Machine-learning estimates, not calculations

alpha-Al$_2$O$_3$, F interstitial adjacent to C on the O site / estimated HSE06 / E$_b$ for ($\mathrm{C_{O}}$–$\mathrm{F_{i}}$)$^{+2}$ formed from $\mathrm{C_{O}}^{+3}$ + $\mathrm{F_{i}}^{-1}$ (positive = bound): 3.34 eV
wurtzite BeO [P63mc], I on O's site next to interstitial Cr / surrogate HSE06 / E$_b$ for ($\mathrm{I_{O}}$–$\mathrm{Cr_{i}}$)$^{+2}$ formed from $\mathrm{I_{O}}^{+1}$ + $\mathrm{Cr_{i}}^{+1}$ (positive = bound): -0.31 eV